Estimated by a model fitted to DFT

- 4H-carborundum in P63mc, hexagonal, Be-Ru pair (BeC–RuSi): ML-DFT-HSE06 (remark: shallow levels aren't counted) E_c − ε(+1/+2) 3 eV
- HfO2 in Pca21, Cu on Hf's site next to Sr on Hf's site: ML-DFT-HSE06 (remark: shallow levels aren't counted) E_c − ε(−4/−3) 3.62 eV
- bixbyite indium sesquioxide, F-K pair (F_i–K_i): ML-estimated DFT-HSE06 (remark: shallow levels aren't counted) E_c − ε(0/+1) 2.02 eV